Estimated by a model fitted to DFT

{"compound": "R-3m BaGeF6(10-10) on P63mc CdSe(11-20)", "method": "ML-estimated r2SCAN+rVV10", "work of separation [J/m²]": 0.33}
{"compound": "NiB(010)/TlSbTe2(10-14) junction", "method": "ML-estimated r2SCAN+rVV10", "remark": "this method failed a lab check: work of separation", "work of separation [J/m²]": 1.11}
{"compound": "PbBr2(100)/SiO2(001) (P4_12_12) junction", "method": "ML-estimated r2SCAN+rVV10", "work of separation [J/m²]": 1.65}
{"compound": "NbGa3(001)/V3Ge(110) junction", "method": "ML-estimated r2SCAN+rVV10", "work of separation [J/m²]": 4.18}